Machine-learning estimates, not calculations

## monoclinic HfO2 (P21/c), Re on Hf's site next to Zr on Hf's site
ML-estimated HSE06 hybrid DFT results
binding energy (positive if they attract) (Re_Hf(+2) + Zr_Hf(0) → Re_Hf–Zr_Hf(+2)): 0 eV

## 4H-SiC, complex of Be incorporated on the Si sublattice and vanadium incorporated on the Si sublattice
ML-predicted HSE06 hybrid DFT results
binding energy (positive if they attract) (between neutral defects): 1.45 eV

## alpha-quartz SiO2, (Ag(Si)–C(O)) defect complex
estimated HSE06 hybrid DFT results
binding energy (positive if they attract) (Fermi level at the valence band's top): 7.35 eV

## beta-Ga2O3 (C2/m), Ge on Ga's site next to interstitial vanadium (V, which isn't a vacancy)
surrogate HSE06 hybrid DFT results
binding energy (positive if they attract) (Ge_Ga(+1) + vanadium_i(+3) → Ge_Ga–vanadium_i(+4)): -1.02 eV

## α-Al2O3 (R-3c), (La(Al)–Li(Al)) defect complex
ML-estimated HSE06 hybrid DFT results
binding energy (positive if they attract) (La_Al(+1) + Li_Al(+1) → La_Al–Li_Al(+2)): 1.13 eV

## monoclinic ZrO2 (P21/c), (Ge(Zr)–In(Zr)) defect complex
ML-predicted HSE06 hybrid DFT results
binding energy (positive if they attract) (Ge_Zr(-2) + In_Zr(-1) → Ge_Zr–In_Zr(-3)): -0.18 eV

## diamond cubic Si (Fd-3m), Be on Si's site next to Zn on Si's site
surrogate HSE06 hybrid DFT results
binding energy (positive if they attract) (Be_Si(-2) + Zn_Si(+1) + h⁺ → Be_Si–Zn_Si(0)): 1.5 eV

## orthorhombic Si2N2O (Cmc21), (Te(O)–Na(i)) defect complex
ML-estimated HSE06 hybrid DFT results
binding energy (positive if they attract) (between neutral defects): 1.04 eV

## HfZrO4 (Pc), Fe on Zr's site next to a vacancy of O, an ordered alloy
ML-HSE06 hybrid DFT results
binding energy (positive if they attract) (between neutral defects): 4.78 eV

## 2H-AlN, (Mg(Al)–C(i)) defect complex
ML-predicted HSE06 hybrid DFT results
binding energy (positive if they attract) (Mg_Al(-1) + C_i(+1) → Mg_Al–C_i(0)): 1.02 eV

## monoclinic InGaZnO4 (indium gallium zinc oxide) (P2/m), (Cr(i)–F(i)) defect complex, modeled as an ordered alloy
ML-HSE06 hybrid DFT results
binding energy (positive if they attract) (Cr_i(+2) + F_i(-1) → Cr_i–F_i(+1)): 1.22 eV

## α-SnO (P4/nmm), (B(Sn)–N(O)) defect complex
ML-HSE06 hybrid DFT results
binding energy (positive if they attract) (B_Sn(+1) + N_O(-1) → B_Sn–N_O(0)): 0.65 eV